ML estimates for possibly hypothetical materials (not simulated directly):

Ba₈Bi₅Br (space group I4̄), neutral vacancy on the Ba sublattice, barium-rich environment
functional: ML-r²SCAN+rVV10
defect formation energy: 3.3 eV

KScZrO₄ (space group P4̄2₁m), neutral vacancy on the Zr sublattice, zirconium-rich environment
functional: ML-r2SCAN
defect formation energy: 15.3 eV

CaLu₂HfSe₆ (space group C2), neutral vacancy on the Hf sublattice, hafnium-rich environment
functional: ML-r²SCAN+rVV10
defect formation energy: 7.9 eV

AcLa₃Se₆S₂ (space group P2₁/c), neutral vacancy on the S sublattice, sulfur-rich environment
functional: ML-r2SCAN
defect formation energy: 3.8 eV

CaTi₂Rh₃ (space group P4/mmm), neutral vacancy on the Rh sublattice, rhodium-rich environment
functional: ML-r2SCAN
defect formation energy: 2.0 eV

Hf₄Mn₃Ni (space group P2/m), neutral vacancy on the Ni sublattice, nickel-rich environment
functional: ML-r2SCAN
defect formation energy: 1.8 eV

LiNb₂O₄H (space group R3̄m), neutral vacancy on the O sublattice, oxygen-rich environment
functional: ML-r2SCAN
defect formation energy: 5.3 eV

Mg₃MoTa₆ (space group R3̄), neutral vacancy on the Ta sublattice, tantalum-rich environment
functional: ML-r2SCAN
defect formation energy: 2.5 eV

MnRh₃Sb₄ (space group Pm), neutral vacancy on the Mn sublattice, manganese-rich environment
functional: ML-r2SCAN
defect formation energy: 0.5 eV

BiGaTiS₅ (space group P3), neutral vacancy on the S sublattice, sulfur-rich environment
functional: ML-r2SCAN
defect formation energy: 1.2 eV

Mn₄GeS₈ (space group F222), neutral vacancy on the S sublattice, sulfur-rich environment
functional: ML-r²SCAN+rVV10
defect formation energy: 1.4 eV

HfTaV₂Ge₂ (space group P4mm), neutral vacancy on the vanadium sublattice, vanadium-rich environment
functional: ML-r2SCAN
defect formation energy: 2.2 eV

CuO (copper(II) oxide) (space group P6₃mc), neutral vacancy on the O sublattice, oxygen-rich environment
functional: ML-r²SCAN+U
defect formation energy: 2.4 eV

Hf₃Mn₂Si₄ (space group C2/m), neutral vacancy on the Mn sublattice, manganese-rich environment
functional: ML-r2SCAN
defect formation energy: 1.2 eV

Sc₄PTeSe₂ (space group P2/m), neutral vacancy on the Se sublattice, selenium-rich environment
functional: ML-r²SCAN+rVV10
defect formation energy: 4.4 eV

Li₃BiSe₃ (space group R3c), neutral vacancy on the Li sublattice, lithium-rich environment
functional: ML-r²SCAN+rVV10
defect formation energy: 2.8 eV

Zr₃ZnC₂ (space group P6₃/mmc), neutral vacancy on the C sublattice, carbon-rich environment
functional: ML-r2SCAN
defect formation energy: 2.6 eV

Nb₃WC₄ (space group Ama2), neutral vacancy on the C sublattice, carbon-rich environment
functional: ML-r2SCAN
defect formation energy: 0.1 eV

Ni₄N₂O₉ (space group P2₁), neutral vacancy on the Ni sublattice, nickel-rich environment
functional: ML-r2SCAN
defect formation energy: 3.2 eV

Ca₃SbBr₃ (space group Pm3̄m), neutral vacancy on the Br sublattice, bromine-rich environment
functional: ML-r²SCAN+rVV10
defect formation energy: 4.3 eV

Tc2TiSi (space group Fm-3m), neutral Ti vacancy, Ti-rich
functional: ML-r2SCAN
defect formation energy: 2.9 eV

Mn2CAs (space group P63/mmc), neutral Mn vacancy, Mn-rich
functional: ML-r2SCAN
defect formation energy: 1.5 eV

MnPdCo2Al4 (space group R-3m), neutral Mn vacancy, Mn-rich
functional: ML-r2SCAN
defect formation energy: 0.0 eV

Nb₃O (space group P3̄1c), neutral vacancy on the Nb sublattice, niobium-rich environment
functional: ML-r2SCAN
defect formation energy: 2.2 eV